Estimates from a network trained on simulations for possibly hypothetical materials.

AuRuF6 [C2/m] / ML-r2SCAN+rVV10 / effective mass of a hole (m*h): 2.84 mₑ
Ta2B3Te3CO18 [P-1] / ML-r2SCAN+rVV10 / effective mass of a hole (m*h): 5.3 mₑ
Li2Cd3Br8 [C2/m] / ML-r2SCAN+rVV10 / effective mass of a hole (m*h): 2.18 mₑ
In2SnTe4 [I-4] / ML-HSE06 with spin-orbit coupling where it matters, averaged at 300 K, over all directions / avg. mh* at the HSE06 level: 0.51 mₑ